# Output of a DFT surrogate for materials that may not exist (not calculations)

When Ba0.5Pb0.5Ti0.75Ge0.25O3/SrZrO3 on LaInO3(001) is calculated with an ML model of a dielectric-dependent hybrid + spin-orbit coupling (remark: this method failed a lab check), the barrier height for electrons going from the first layer to the second layer is 2.11 eV.